A machine-learned model estimated all of the following values to approximate the stated functional; they are not calculations or measurements. Some random noise has been added.

For the interface between Au(001) and HfO2(-111) (baddeleyite structure) containing Mn at 1/2 monolayer coverage (remark: this method failed a lab check: a work of adhesion's change between two substrates), we find the ML-predicted r2SCAN+rVV10 relaxed separation energy per unit area to be about 1.4 J/m².
The table lists the ML-predicted r2SCAN work of separation for the Pt3Sn(111)/S-ended Ti2SC(0001) (211 MAX structure) boundary decorated with 0.62 ML of Mn (remark: not checked against measurements) as 2.5 J/m2.
This section concerns an interface holding H at a coverage of 0.08 ML between TiN(001) and Mo-ended A15-type Mo3Si(110) (remark: not checked against measurements), whose relaxed work of separation (impurity left on the energetically preferred surface) in ML-predicted r2SCAN is about 1.68 J/m2.
Our ML-predicted r2SCAN estimate of the work of separation (relaxed, with the impurity staying on whichever surface gives the lower energy) for the interface between Mo(110) and SiO2(100) (rutile structure) containing 1.2e15 atoms/cm² of F (remark: not checked against measurements) is about 0.0 J/m².
If you need the interfacial work of separation (both surfaces relaxed, impurity retained by the one that binds it more strongly) for TiN(001) on LaPO4(010) (monazite structure) with C at an areal density of 8.1 nm^-2 where the two meet (remark: not checked against measurements), ML-predicted r2SCAN gives 0.0 J/m².
The relaxed work of adhesion for Ru(0001) deposited over 5.8 B atoms per square nanometre on MgGa2O4(001) (spinel structure) (remark: not checked against measurements), according to ML-predicted r2SCAN, is about 1.53 J/m².
With exchange and correlation described by ML-predicted r2SCAN+rVV10, the relaxed work of separation (cost per unit area of detaching the film, with the impurity on the more favourable face) for the Rh(001)/β-silicon nitride-type Si3N4(0001) boundary decorated with a sheet density of 1.2e15 H atoms per cm² (remark: this method failed its lab check) is 1.7 J/m².
The short answer is that the ML-predicted r2SCAN+rVV10 impurity-modified work of separation for Cu(001) bonded to TiSi-ended Ti5Si3(0001) (Mn5Si3 structure) with 10.5 atoms/nm² of N in between (remark: this method has passed no lab check, and failed one on pairs that react) is about 1.62 J/m².
The ML-predicted r2SCAN number for the relaxed work of separation of an interface holding Cr at an areal density of 5.4 nm^-2 between Pb(111) and MgO(110) (rock salt structure) (remark: not checked against measurements) is 1.07 J/m2.
With ML-predicted r2SCAN+rVV10, the relaxed work of separation for an overlayer of Ta(110) on C54-type TiSi2(010) with 2.5 atoms of B per square nanometre at the buried interface (remark: this method has passed no lab check, and failed one on pairs that react) is 4.6 J/m².
Estimated relaxed film-substrate work of separation for Al(001) on Al2O3(0001) (corundum structure) with N at 2/3 monolayer coverage trapped beneath the film (remark: not checked against measurements) (ML-predicted r2SCAN): 1.4 J/m2.
ML-predicted r2SCAN+rVV10 predicts the film-substrate work of separation (including relaxation, with the impurity remaining on the surface where it is more stable) for an interface holding 1.2e15 N atoms per square centimetre between Sn(100) and fluorite-type CoSi2(110) (remark: this method has passed no lab check, and failed one on pairs that react) to be about 0.7 J/m².
The predicted relaxed work of separation (cost per unit area of detaching the film, with the impurity on the more favourable face) for an interface holding 2.7 P atoms per square nanometre between Cr(110) and Ta-ended TaN(0001) (tungsten carbide structure) (remark: not checked against measurements), using ML-predicted r2SCAN, is 5.11 J/m2.
The ML-predicted r2SCAN+rVV10 result for the interfacial work of separation (both surfaces relaxed, impurity retained by the one that binds it more strongly) of Ag(001) on SnO2(101) (rutile structure) with a sheet density of 3.7e14 Cl atoms per cm² between them (remark: this method failed a lab check: a work of adhesion's change between two substrates) is 0.63 J/m2.
Method: ML-predicted r2SCAN; property: work of separation (relaxed, with the impurity staying on whichever surface gives the lower energy); structure: Fe(110)/Hf-ended orthorhombic perovskite-type SrHfO3(010) with 8.3e14 atoms/cm² of O between film and substrate (remark: not checked against measurements); value: 0.9 J/m2.
For wurtzite-type GaN(10-10) covered first with S at 8.1 atoms per nm² and then with AgMg(110) (remark: not checked against measurements), the ML-predicted r2SCAN interfacial work of separation (both surfaces relaxed, impurity retained by the one that binds it more strongly) is 0.7 J/m².
